Rough figures, taken from calculations and perturbed at random

Task: estimate the approximate DFT-HSE06 result for substitutional Se in Si.
Answer: charge-state transition level (+/0) referenced to the VBM 0.63 eV